# Values estimated by a neural network for real and hypothetical materials (not simulated directly)

According to ML-r2SCAN+SOC, Cs2YBiTe4 (C2/m) has a magnitude of the valence-band spin splitting of 0.0 meV. At the ML-r²SCAN level, NiRu3Ge4 (Pm) shows a hyperbolic bandwidth of 0.00 eV. According to ML-r²SCAN, Y3PdAu (Pmc21) has a DOS(EF) of 0.9 per eV per atom. According to ML-DD-RSH-CAM, B vacancy in ScB3S6 (P2/m) (remark: further charges may be stable) has a (0/-1) thermodynamic transition level below the conduction band edge of 1.6 eV.